{"formula": "monolayer PtTe2 on AuAl2(111)", "xc": "ML-r²SCAN+rVV10", "energy per unit area to separate the interface into unrelaxed slabs [J m⁻²]": 0.92}
{"formula": "AgMg2ScS4 (010) surface", "sg": "Cm, No. 8", "xc": "an ML model of the study of adsorption in HSE06 (starting from r²SCAN's structures)", "HSE06 adsorption energy of CO [eV]": -0.58}
{"formula": "Ra2InPaO6", "sg": "P-3m1, No. 164", "case": "neutral In monovacancy (V(In)), In-rich regime", "xc": "ML-r²SCAN", "formation energy [eV]": 7.49}
{"formula": "Ta16CoP4C8Se8", "sg": "P63/mmc, No. 194", "xc": "ML-r²SCAN", "incompressibility [GPa]": 120}